Update: LaTm7O12 ML-estimated Debye θ is 350 K.
Typical ML-estimated Debye temperature of DyPdSi: 294 kelvin
Recall that the ML-estimated Debye temperature of RhSi3 (P-1) is 600 kelvin.
Likewise, LaGaSi3 possesses an ML-estimated Debye characteristic temperature of 338 K.
YInCo (room temperature) — ML-estimated Debye temperature: 297 kelvin
Does anyone have the ML-estimated Debye θ of Mo0.85Ta0.15As handy?
It's 375 kelvins.
It is well established that the ML-estimated Debye temperature θ_D of SiOsPt is 220 K.
SrRhPb3 [No. 65] is described by an ML-estimated Debye temperature Θ_D of 105 K.